Estimates, from a fitted model

ML-estimated Debye temperature [K]:
Ge4La2Ru5 (space group No. 69) = 320
Au8Cu5 = 210
BaEuSi3 = 290
Ba0.623Ca0.267Hg4As12 = 180
Ge2SiTi = 460
B2CFe2Lu = 440
As2Cd2Rb = 190
BaHSb2 = 190
Fe2O9Sr3Ta = 450
HoKSe3Zn = 200
Ni0.8Xe0.2 = 310
Ba2O2Sc3Te2 = 230
Os2Ti = 360
ClF5H2S = 180
Ag2As2Sr = 230
ZrSnTa = 250